Surrogate-model predictions

| formula | method | remark | W$_{sep}$ [J/m²] |
|---|---|---|---|
| hexagonal AuSn(10$\bar{1}$0)/GaSe(0001) (P6$_{3}$/mmc) stack | ML-r2SCAN+rVV10 | this method failed a lab check: work of separation | 0.28 |
| trigonal Ti$_{3}$O(10$\bar{1}$1)/cubic LaNi$_{2}$(110) stack | ML-r2SCAN+rVV10 | - | 3.38 |
| Zn(0001)/brookite-type TiO$_{2}$(110) interface | ML-r2SCAN+rVV10 | this method failed a lab check: a work of adhesion's change between two substrates | 0.54 |
| Fm-3m TiN(100) on Fm-3m ErSb(100) | ML-r2SCAN+rVV10 | - | 1.22 |
| Fm-3m NaCl(100) on R-3m Al4C3(0001) | ML-r2SCAN+rVV10 | - | 0.34 |
| anti-ThCr2Si2-type Gd$_{2}$BiO$_{2}$(101)/fcc Ni(110) stack | ML-r2SCAN+rVV10 | - | 2.23 |
| orthorhombic Ru$_{4}$Si$_{3}$(001)/tetragonal NbAs(103) stack | ML-r2SCAN+rVV10 | - | 2.66 |
| Rh(001) on Al2O3(01−12) (corundum structure) | ML-r2SCAN+rVV10 | this method failed a lab check: a work of adhesion's change between two substrates | 1.8 |